Q: What does ML-r2SCAN with HSE06 band edges give for a La-on-Cu antisite in lanthanum copper oxysulfide (space group P4/nmm) (growth conditions most conducive to defect formation) (remark: further charges may be stable)?
A: The defect formation enthalpy with the Fermi energy at midgap is 5.7 eV.

Q: What does ML-DFT (r2SCAN) give for CuAu6Al2 (space group Fmmm)?
A: The bulk resistivity at room temperature is 9 μΩ-cm.

Task: estimate the ML-HSE06 + SOC result for In0.0625Al0.8125Ga0.125As0.3125Sb0.6875/InP on GaSb(110) (remark: this method failed a lab check).
Answer: valence band discontinuity ΔE_v (positive if higher in In0.0625Al0.8125Ga0.125As0.3125Sb0.6875) 0.4 eV

Task: estimate the ML-r2SCAN+rVV10 result for P-3m1 MgBr2(0001) on P63/mmc Ru(0001) (remark: this method failed a lab check).
Answer: interfacial work of separation 0.5 J/m^2

Task: estimate the ML-DFT (r2SCAN) result for Y2F2Sn (space group P4/mbm).
Answer: bulk resistivity at room temperature 60 μΩ-cm

Q: What does ML-r2SCAN+U give for a neutral O vacancy defect in Sr2MnCuO5 (space group Ima2) (at the O-rich extreme)?
A: The defect formation enthalpy ΔH_f is 1.7 eV.

Q: What does ML-RPBE give for the (001) face of Ca2CdN2 (space group I4/mmm)?
A: The hydrogen adsorption energy calculated with the RPBE functional is -0.3 eV.

Task: estimate the ML-r2SCAN+rVV10 result for the Cd(0001)–monolayer BiOCl interface.
Answer: work of separation without relaxation 0.3 J/m^2

Task: estimate the ML-DFT (r2SCAN) result for the (110) surface of RuO2 (space group P42/mnm).
Answer: E_ads(O) from r2SCAN 1.7 eV

Task: estimate the ML-r2SCAN0 result for PdMg31O32 (space group P4/mmm).
Answer: formation energy -2.9 eV/atom

Task: estimate the ML-r2SCAN on a learned potential's paths result for Ba vacancy (Vac_Ba) diffusion in BaW(PO4)2 (space group C2/m) (ion charge: 2, path: the easiest).
Answer: diffusion barrier 1.7 eV

Q: What does ML-DFT (r2SCAN) give for Pr8Si7Ni2GePd14 (space group Cm)?
A: The bulk modulus B is 117 GPa.